# Approximate values from a learned model for known or invented materials

ML-r²SCAN with HSE06 band edges run on WMoO6 (space group Amm2), Sb on Mo's site, in the growth that favours it most (remark: further charges may be stable) finished: midgap formation energy = 2.06 eV
ML-r²SCAN with HSE06 band edges run on BaMgF4 (space group Cmc21), Mn on Mg's site, in the growth that favours it most (remark: further charges may be stable) finished: midgap formation energy = -0.37 eV
ML-r²SCAN with HSE06 band edges run on CdMnS2 (space group No. 33), V_{Cd} center, Δμ at the growth limit of lowest defect ΔH_f (remark: further charges may be stable) finished: midgap formation energy = 1.69 eV
ML-r²SCAN with HSE06 band edges run on ordered Sr1.5Ca0.5Si (space group No. 72), La_{Ca} center, Δμ at the growth limit of lowest defect ΔH_f (remark: further charges may be stable) finished: midgap formation energy = -0.09 eV
ML-r²SCAN with HSE06 band edges run on BaAl2O(BO3)2 (space group R32), Si on B's site, in the growth that favours it most (remark: further charges may be stable) finished: midgap formation energy = 2.03 eV
ML-r²SCAN with HSE06 band edges run on calcium orthotellurate (space group No. 148), V_{Ca} center, Δμ at the growth limit of lowest defect ΔH_f (remark: further charges may be stable) finished: midgap formation energy = 2.40 eV
ML-r²SCAN+rVV10 with HSE06 band edges run on CsGeTe3 (space group No. 148), Br_{Te} center, Δμ at the growth limit of lowest defect ΔH_f (remark: further charges may be stable) finished: midgap formation energy = 0.82 eV
ML-r²SCAN with HSE06 band edges run on YCuOSe (space group No. 129), As_{Se} center, Δμ at the growth limit of lowest defect ΔH_f (remark: further charges may be stable) finished: midgap formation energy = 0.88 eV
ML-r²SCAN+rVV10 with HSE06 band edges run on strontium oxide (space group No. 129), Nd_{Sr} center, Δμ at the growth limit of lowest defect ΔH_f (remark: further charges may be stable) finished: midgap formation energy = -1.39 eV
ML-r²SCAN with HSE06 band edges run on K2Ag4S3 (space group C2/m), Cd on Ag's site, in the growth that favours it most (remark: further charges may be stable) finished: midgap formation energy = 0.55 eV
an ML model of the study of a defect (r²SCAN, against HSE06's band edges, with one trapped carrier's self-interaction removed) run on ZnBe3Se4 (space group No. 215), N_{Se} center (remark: further charges may be stable) finished: defect formation energy for a midgap Fermi level, minimized over the allowed atomic chemical potentials = 1.29 eV
ML-r²SCAN+rVV10 with HSE06 band edges run on BiCuO2 (space group P21/m), N on O's site, in the growth that favours it most (remark: further charges may be stable) finished: midgap formation energy = 3.01 eV
ML-r²SCAN with HSE06 band edges run on silver indium sulfide (space group No. 92), In_{Ag} center, Δμ at the growth limit of lowest defect ΔH_f (remark: further charges may be stable) finished: midgap formation energy = 0.37 eV
ML-r²SCAN with HSE06 band edges run on TlBS3O12 (space group No. 15), V_{B} center, Δμ at the growth limit of lowest defect ΔH_f (remark: further charges may be stable) finished: midgap formation energy = 4.45 eV
ML-r²SCAN+rVV10 with HSE06 band edges run on MgCdZnTeO6 (space group Pna21), Zn vacancy, in the growth that favours it most (remark: further charges may be stable) finished: midgap formation energy = 3.59 eV
ML-r²SCAN with HSE06 band edges run on yttrium pyrogermanate (space group No. 11), F_{O} center, Δμ at the growth limit of lowest defect ΔH_f (remark: further charges may be stable) finished: midgap formation energy = 0.51 eV
ML-r²SCAN with HSE06 band edges run on LaBe2NbN4 (space group Pmn21), La vacancy, in the growth that favours it most (remark: further charges may be stable) finished: midgap formation energy = 4.56 eV
an ML model of the study of a defect (r²SCAN, against HSE06's band edges, with one trapped carrier's self-interaction removed) run on ordered LiTa0.25Nb0.75O3 (space group No. 146), Er_{Nb} center (remark: further charges may be stable) finished: defect formation energy for a midgap Fermi level, minimized over the allowed atomic chemical potentials = 1.22 eV
ML-r²SCAN with HSE06 band edges run on Sr2Zn2O2SeS (space group P3m1), P on S's site, in the growth that favours it most (remark: further charges may be stable) finished: midgap formation energy = 0.72 eV
ML-r²SCAN with HSE06 band edges run on Gd3LiGeS7 (space group No. 173), V_{Gd} center, Δμ at the growth limit of lowest defect ΔH_f (remark: further charges may be stable) finished: midgap formation energy = 1.57 eV
an ML model of the study of a defect (r²SCAN+rVV10, against HSE06's band edges) run on lead selenide (space group No. 225), Br_{i} center (remark: further charges may be stable) finished: defect formation energy for a midgap Fermi level, minimized over the allowed atomic chemical potentials = 2.27 eV
ML-r²SCAN with HSE06 band edges run on monazite-type lanthanum vanadate, N_{O} center, Δμ at the growth limit of lowest defect ΔH_f (remark: further charges may be stable) finished: midgap formation energy = 2.45 eV
ML-r²SCAN with HSE06 band edges run on strontium magnesium fluoride (space group No. 36), H_{i} center, Δμ at the growth limit of lowest defect ΔH_f (remark: further charges may be stable) finished: midgap formation energy = 0.96 eV
an ML model of the study of a defect (r²SCAN+rVV10, against HSE06's band edges, with one trapped carrier's self-interaction removed) run on ordered Mg0.25Cd0.75S (space group No. 215), Fe_{Cd} center (remark: further charges may be stable) finished: defect formation energy for a midgap Fermi level, minimized over the allowed atomic chemical potentials = 0.22 eV
ML-r²SCAN with HSE06 band edges run on Zn3BeO4 (space group No. 31), H_{i} center, Δμ at the growth limit of lowest defect ΔH_f (remark: further charges may be stable) finished: midgap formation energy = 0.81 eV
ML-r²SCAN with HSE06 band edges run on LaAlO3 (space group Cmcm), Mg on La's site, in the growth that favours it most (remark: further charges may be stable) finished: midgap formation energy = 1.79 eV
ML-r²SCAN+rVV10 with HSE06 band edges run on YScSe3 (space group No. 12), Zr_{Sc} center, Δμ at the growth limit of lowest defect ΔH_f (remark: further charges may be stable) finished: midgap formation energy = -0.47 eV
ML-r²SCAN with HSE06 band edges run on Cu2MgSiTeS3 (space group No. 8), V_{S} center, Δμ at the growth limit of lowest defect ΔH_f (remark: further charges may be stable) finished: midgap formation energy = 1.98 eV
ML-r²SCAN with HSE06 band edges run on ordered Mg0.25Zn0.75O (space group No. 8), Sc_{Zn} center, Δμ at the growth limit of lowest defect ΔH_f (remark: further charges may be stable) finished: midgap formation energy = -0.56 eV
an ML model of the study of a defect (r²SCAN+rVV10, against HSE06's band edges) run on Na3SbSe3 (space group No. 198), As_{Se} center (remark: further charges may be stable) finished: defect formation energy for a midgap Fermi level, minimized over the allowed atomic chemical potentials = 1.20 eV
ML-r²SCAN with HSE06 band edges run on Tm5Mg2GaHgTe12 (space group P3m1), Ga vacancy, in the growth that favours it most (remark: further charges may be stable) finished: midgap formation energy = 1.71 eV
an ML model of the study of a defect (r²SCAN, against HSE06's band edges, with one trapped carrier's self-interaction removed) run on germanium disulfide (space group No. 122), Cu_{i} center (remark: further charges may be stable) finished: defect formation energy for a midgap Fermi level, minimized over the allowed atomic chemical potentials = 0.83 eV